Properties predicted by machine learning for possibly hypothetical materials

When Cl6CsK3Rb2 [C2/m] is calculated with ML-r2SCAN+SOC, the k-linear spin-splitting coefficient of the valence band is 0.000 eV Å. We ran ML-r2SCAN+SOC on KZr2(AsO4)3 [R-3c] and found that its k-linear spin-splitting coefficient of the valence band is 0.000 eV Å.